| Crystal | Space group | Case | Method | Remark | Result |
|---|---|---|---|---|---|
| U$_{2}$Mo$_{2}$Ru$_{3}$ intermetallic | C2/m, monoclinic | (001) facet | ML-GGA-PBEsol | - | work function 3.98 eV |
| CsHgF$_{3}$(100) on Pr$_{2}$O$_{2}$Te(103) | - | - | ML-r²SCAN+rVV10 | this method failed a lab check | work of separation 1.80 J/m2 |